Surrogate-model predictions

Within ML-HSE, the Fe_{Hf}–Zr_{Hf} center in polar orthorhombic hafnium oxide in Pca21 is found to have a binding energy of the complex (Fermi energy at mid-gap, isolated defects minus complex) of 0.02 eV.